Properties predicted by machine learning for possibly hypothetical materials (not first-principles results).

amorphous Al22Nb14Ti64 was studied in ML-r²SCAN (remark: a learned potential made the glass), where its E_form equals -0.06 eV per atom. Within ML-r²SCAN+rVV10, amorphous ZrYOxNy (Zr:Y = 91:9, O:N = 76:24) (remark: a learned potential made the glass) is found to have an E_form of -3.17 eV per atom. Within ML-r²SCAN+rVV10, amorphous Ca74Al17Zr9 oxide (remark: a learned potential made the glass) is found to have an E_form of -3.21 eV per atom. Within ML-r²SCAN+rVV10, amorphous Zr65Nb19La16 oxide (remark: a learned potential made the glass) is found to have an E_form of -3.54 eV per atom.